Machine-learning estimates, not calculations

film of cubic V3Si(111) on trigonal TiSe2(0001)
functional: surrogate r²SCAN+rVV10
work of separation (WoS): 2.11 J/m^2

Cd(0001) on TiO2-ended SrTiO3(001) (cubic perovskite structure)
functional: surrogate r²SCAN+rVV10
remark: this method failed a lab check: a work of adhesion's change between two substrates
interfacial cleavage energy: 0.69 J/m^2

film of cubic FeRh(111) on trigonal CaMg2Sb2(0001)
functional: surrogate r²SCAN+rVV10
remark: this method failed a lab check: work of separation
work of separation (WoS): 2.1 J/m^2

film of cubic Pd(110) on monoclinic LaTaO4(001)
functional: surrogate r²SCAN+rVV10
remark: this method failed a lab check: work of separation
work of separation (WoS): 1.36 J/m^2

P21/m NbSe3(001) on Pa-3 CuS2(110)
functional: surrogate r²SCAN+rVV10
work of separation (WoS): 0.45 J/m^2

film of orthorhombic BaCu2S2(001) on orthorhombic MoO3(100)
functional: surrogate r²SCAN+rVV10
work of separation (WoS): 0.88 J/m^2

film of monoclinic InTaO4(11-1) on tetragonal MnF2(110)
functional: surrogate r²SCAN+rVV10
work of separation (WoS): 0.76 J/m^2

LaPO4(010)–Au(111) interface
functional: surrogate r²SCAN+rVV10
remark: this method failed a lab check: a work of adhesion's change between two substrates
interfacial cleavage energy: 0.53 J/m^2